# Predictions of a model fitted to DFT (not calculations)

Q: What does ML-DFT (r2SCAN) give for Ti6AgSe (Fmmm)?
A: The plasma frequency is 2.28 eV.

Q: What does ML-DFT (r2SCAN) give for Zr2VN2 (C2/m)?
A: The plasma frequency is 3.43 eV.